Approximate values from a learned model (not simulated directly):

With ML-r²SCAN+U, we obtain for PdIn3Ir9O19 (space group P6_3/mmc) a min(E_non-FM) − E_FM of -3 meV per magnetic atom.
Calculations on a polonium-on-cadmium antisite defect in Cd5Po4S (space group Imm2) with ML-r²SCAN+rVV10 with HSE06 band edges (remark: further charges may be stable) yield a (0/1−) acceptor level below the conduction band of 0.0 eV.
With ML-r²SCAN+rVV10, we obtain for NaMgZn2InS5 (space group P2_1/m) an ω_LO,max at Γ of 394 cm-1.
With ML-DFT (r2SCAN), we obtain for SrCe2Ir5 (space group R3m) a modulus of the electron spin polarization P(E_F) of 19 %.